formula  space group  system  method  defect formation enthalpy ΔHf [eV]
Be₂SnSiP₄  I4̄  neutral Be vacancy (V(Be)), Be-rich  ML-r2SCAN  3.60